Rough figures, taken from calculations and perturbed at random

silicon, empty Si lattice site and In at a site normally held by Si side by side by approximate HSE06 -> thermodynamic -1/-2 level above the valence band 0.95 eV
HfZrO4 (Pc), W_Hf substitutional defect adjacent to Sc substituting for Hf, an ordered alloy by approximate HSE06 -> ε(0/-1) − E_V 3.06 eV
α-Al2O3, Y on Al's site next to a vacancy of Al by approximate HSE06 (remark: Y_Al–v_Al(+2) can rearrange into a lower defect; the host may rearrange around Y_Al–v_Al(+2); Y_Al–v_Al(+1) can rearrange into a lower defect; the host may rearrange around Y_Al–v_Al(+1); Y_Al–v_Al can rearrange into a lower defect) -> energy of the +2/+1 transition above the valence band top 0.64 eV
wurtzite GaN, indium atom occupying a gallium site beside boron at a gallium site by approximate HSE06 -> E(+1/0) − E_VBM 0.06 eV
β-Ga2O3 (C2/m), 1NN complex of substitutional S on the O site with Hf on the Ga sublattice by approximate HSE06 -> +3/+1 charge-state transition energy above the VBM 1.24 eV
zinc-blende InP, 1NN complex of C at a site normally held by P with a single Zn atom replacing In by approximate HSE06 (remark: C_P–Zn_In(+3) has rearranged away from the named sites; C_P–Zn_In(+2) can rearrange into a lower defect; the host may rearrange around C_P–Zn_In(+2); at or just beyond a band edge in HSE06) -> position of the +3/+2 level above the VBM -0.42 eV
zinc-blende GaAs, vacancy of As next to interstitial H by approximate HSE06 (remark: v_As–H_i can rearrange into a lower defect) -> +2/0 level, VBM-referenced 0.04 eV
polar orthorhombic HfO2, Mg at a site normally held by Hf as a nearest neighbour of C occupying one O site by approximate HSE06 -> transition level above valence band (+2/+1) 3.41 eV